Estimated by a model fitted to DFT

Q: What does ML-predicted HSE06 hybrid DFT give for Sc on Ga's site next to interstitial Fe in wurtzite GaN (P63mc) (remark: shallow levels aren't counted)?
A: The transition level above valence band (+2/+1) is 0.89 eV.

Task: estimate the ML-HSE06 hybrid DFT result for an iodine–vacancy defect pair (I_O–Va_Zn) in wurtzite zinc oxide (P63mc) (remark: shallow levels aren't counted).
Answer: transition level above valence band (0/-1) 1.51 eV

Task: estimate the surrogate HSE06 hybrid DFT result for a magnesium–selenium defect pair (Mg_Si–Se_O) in α-quartz silica (remark: shallow levels aren't counted).
Answer: transition level above valence band (0/-1) 4 eV

Task: estimate the estimated HSE06 hybrid DFT result for an iodine–silicon defect pair (I_O–Si_Hf) in m-hafnium oxide (remark: shallow levels aren't counted).
Answer: transition level above valence band (+5/+3) 0.58 eV

Q: What does ML-estimated HSE06 hybrid DFT give for interstitial C next to interstitial N in rutile GeO2 (P42/mnm) (remark: shallow levels aren't counted)?
A: The transition level above valence band (0/-1) is 3.57 eV.

Q: What does ML-HSE06 hybrid DFT give for a carbon–nickel defect pair (C_Zr–Ni_Zr) in monoclinic zirconia (remark: shallow levels aren't counted)?
A: The transition level above valence band (0/-1) is 1.67 eV.

Q: What does surrogate HSE06 hybrid DFT give for a silver–palladium defect pair (Ag_Si–Pd_Si) in 4H-silicon carbide (P63mc) (remark: shallow levels aren't counted)?
A: The transition level above valence band (0/-1) is 0.91 eV.

Task: estimate the ML-HSE06 hybrid DFT result for B on Si's site next to Hf on Si's site in HfSiO4 (I41/amd) (remark: shallow levels aren't counted).
Answer: transition level above valence band (+2/+1) 0.16 eV

Q: What does estimated HSE06 hybrid DFT give for Br on N's site next to Na on Si's site in beta-Si3N4 (P63/m) (remark: shallow levels aren't counted)?
A: The transition level above valence band (0/-1) is 2.25 eV.

Q: What does ML-predicted HSE06 hybrid DFT give for a copper–vacancy defect pair (Cu_Hf–Va_Hf) in ordered Hf0.5Zr0.5O2 (Pc) (long-range-ordered alloy) (remark: shallow levels aren't counted)?
A: The transition level above valence band (-5/-6) is 2.49 eV.

Q: What does ML-predicted HSE06 hybrid DFT give for a gallium–sodium defect pair (Ga_O–Na_La) in hexagonal lanthanum oxide (remark: shallow levels aren't counted)?
A: The transition level above valence band (-4/-5) is 5.2 eV.

Task: estimate the ML-predicted HSE06 hybrid DFT result for a sodium–nickel defect pair (Na_i–Ni_i) in h-boron nitride (P63/mmc) (remark: shallow levels aren't counted).
Answer: transition level above valence band (0/-1) 4.07 eV

Task: estimate the ML-predicted HSE06 hybrid DFT result for a hafnium–vacancy defect pair (Hf_W–Va_Se) in 2H-tungsten diselenide (remark: shallow levels aren't counted).
Answer: transition level above valence band (0/-1) 0.18 eV

Task: estimate the ML-estimated HSE06 hybrid DFT result for S on Si's site next to interstitial Ni in diamond cubic Si (Fd-3m) (remark: shallow levels aren't counted).
Answer: transition level above valence band (+1/0) 0.68 eV

Q: What does estimated HSE06 hybrid DFT give for a scandium–zirconium defect pair (Sc_W–Zr_W) in tungstenite (tungsten disulfide) (P63/mmc) (remark: shallow levels aren't counted)?
A: The transition level above valence band (-1/-2) is 0.61 eV.

Task: estimate the estimated HSE06 hybrid DFT result for Nb on Mg's site next to interstitial Na in MgO (Fm-3m) (remark: shallow levels aren't counted).
Answer: transition level above valence band (+4/+3) 2.1 eV